These calculated values have been blurred a little, so none is exact

At the approximate HSE06 level, Zn at a site normally held by Ga with C occupying one O site as its nearest neighbour in monoclinic Ga2O3 shows a binding energy (positive if they attract) (C_O(0) + Zn_Ga(-1) → C_O–Zn_Ga(-1)) of -0.39 eV.
At the approximate r2SCAN level, mobile interstitial Ar in the 0 charge state in zinc-blende AlAs shows a migration energy (in all three dimensions) of 1.26 eV.
According to approximate HSE06, Ga substituting for Si next to a C_i interstitial in 4H-SiC has a transition level above valence band (+1/0) of 0.94 eV.
At the approximate HSE06 level, Si in place of one Hf atom next to substitutional Si on the Hf sublattice in polar orthorhombic HfO2 shows an association energy for Si_Hf(-1) + Si_Hf(-1) → Si_Hf–Si_Hf(-2) of 1.42 eV.
At the approximate HSE06 level, Sn on the Ga sublattice paired with Li at a site normally held by Ga at nearest-neighbour distance in wurtzite GaN shows a binding energy for all-neutral constituents of 3.69 eV.
According to approximate HSE06, a nearest-neighbor pair of substitutional Ta on the Mo sublattice and substitutional Cl on the S sublattice in 2H-MoS2 (P63/mmc) has a neutral-state association energy of 1.72 eV.
At the approximate HSE06 level, the Na_Cu-Zn_Cu complex in cuprite Cu2O shows a binding energy with the Fermi level at mid-gap of 0.77 eV.
According to approximate HSE06, the 1NN complex of the W vacancy with the Ta_W substitutional defect in 2H-WSe2 (P63/mmc) (remark: Ta_W–v_W(-3) may not be converged) has a location of ε(-2/-3) above the valence band edge of 1.16 eV.
According to approximate HSE06, a complex of Hf at a Zr site and a V_Zr vacancy in monoclinic ZrO2 (P21/c) (remark: the host may rearrange around Hf_Zr–v_Zr(-1); Hf_Zr–v_Zr can rearrange into a lower defect) has a transition level above valence band (-1/-4) of 1.57 eV.
According to approximate r2SCAN, Zr atom at an interstitial site in charge state +2 in GaAs (F-43m) (zinc-blende, unpaired electrons: 2) (remark: The search reached its limit of time before it had tried every likely hop, so a lower path is likelier than usual; If the spin changes on the way, to 0 unpaired electrons, the barrier in r2SCAN could be as low as 1.20 eV; If the spin changes on the way, to 0 unpaired electrons, the barrier in HSE06 could be as low as 1.32 eV) has a migration enthalpy (in all three dimensions) of 1.97 eV.
At the approximate HSE06 level, a vacancy on the C sublattice adjacent to the Be_C substitutional defect in diamond shows a charge transition level (-1/-2) below the conduction band minimum of 2.55 eV.
According to approximate HSE06, the 1NN complex of the Sb-on-Ge substitution with one Sb atom in place of a host Ge atom in diamond-cubic Ge (Fd-3m) has a complex binding energy with E_F at mid-gap of -0.37 eV.